Estimates, from a fitted model

For each compound: ML-estimated linear thermal expansion coefficient [10⁻⁶/K]; ML-estimated total thermal conductivity [W/(m K)]; ML-estimated Young's modulus [GPa]
P7Nb3 7.4 14.7 260
Mo2.8Pd1.2 8 33.3 230
Ca2W2O7 10 2.94 170
NaPt2P3O12 12 4.66 110
Al6P 14 34.2 100
Tb3Fe3Cu2Se4S6 12 1.98 67
Ga12Gd 18 20.7 90
Hf4TaC4.653Ga0.047 7.4 26.7 450
LiH3SO5 27 1.20 34
Mn0.97Zn0.03O 12 6.4 150
LaGe6Sb4PO22 9 1.79 79
Cd2Si 16 7.4 80
Cu0.9Ag0.1I 14 0.89 37
Si3HgCl13 30 0.76 11
Hg3N2 19 3.06 50
HfNbInC 8 24.9 220
CuSi2Zn3 14 37.0 130
NaPb2 31 20.5 23
Cd2Sb0.9Bi0.1 22 5.5 33
Mg0.75Ni0.25SeO4 15 3.42 90
Sm3AlC 9 2.26 120
CsO4 [#57] 36 0.97 14
Tm3Sm2 12 8.2 58
HfSiSe4 11 1.57 55